Ni2AgAu2O6 (R-3m)
functional: ML-r2SCAN+U
modulus of hydrostatic compression: 120 GPa

LaCdSc<sub>3</sub>O<sub>7</sub> (lanthanum cadmium scandium oxide) (Cmme)
functional: ML-r2SCAN
modulus of hydrostatic compression: 158 GPa

Y<sub>5</sub>Ge<sub>3</sub> (yttrium germanide) (P-62m)
functional: ML-r2SCAN
modulus of hydrostatic compression: 71 GPa

Sm<sub>4</sub>Zr<sub>2</sub>O (samarium zirconium oxide) (I4/mmm)
functional: ML-r2SCAN
modulus of hydrostatic compression: 66 GPa

Ag2BeSiS4 (I-4)
functional: ML-r2SCAN
modulus of hydrostatic compression: 75 GPa

YSi<sub>6</sub>Pt<sub>9</sub>Rh<sub>2</sub> (Pmm2)
functional: ML-r2SCAN
modulus of hydrostatic compression: 213 GPa

TaCrPd<sub>6</sub> intermetallic (P4/mmm)
functional: ML-r2SCAN
modulus of hydrostatic compression: 190 GPa

BaErSn<sub>2</sub>O<sub>5</sub> (barium erbium tin oxide) (Pmmn)
functional: ML-r2SCAN+U
modulus of hydrostatic compression: 71 GPa

La6GeTe5 (C2/m)
functional: ML-r2SCAN+rVV10
modulus of hydrostatic compression: 59 GPa

Mg<sub>2</sub>ThRuGe<sub>2</sub> (magnesium thorium ruthenium germanide) (Ibam)
functional: ML-r2SCAN
modulus of hydrostatic compression: 89 GPa

Zr4CuAl (I422)
functional: ML-r2SCAN
modulus of hydrostatic compression: 107 GPa

Mn4Ag2Sb3F15 (P-1)
functional: ML-r2SCAN+U+rVV10
modulus of hydrostatic compression: 34 GPa